Rough figures, taken from calculations and perturbed at random

1. ferroelectric orthorhombic HfO2, pair made of an Y atom occupying a Hf lattice site and a La atom occupying a Hf lattice site (Y_Hf–La_Hf): approximate HSE06 hybrid DFT pair binding energy (positive = bound) for (La_Hf-Y_Hf)^{×} formed from La_Hf^{×} + Y_Hf^{×} 0.94 eV